Approximate values from a learned model for possibly hypothetical materials:

ML-r2SCAN with hybrid band edges run on a-Tm0.9Ti0.1O1.55/4H-SiC interface (remark: a learned potential made the glass; this method failed a lab check; 4f levels left out) finished: conduction band offset (Tm0.9Ti0.1O1.55 minus 4H-SiC) = 0.2 eV